ML estimates (not first-principles results).

Task: estimate the ML-HSE06+SOC result for GaAs0.625P0.375/In0.1875Ga0.8125P on GaAs(001) (remark: this method failed a lab check).
Answer: valence band discontinuity ΔE$_v$ (positive if higher in GaAs$_{0.625}$P$_{0.375}$) 0.25 eV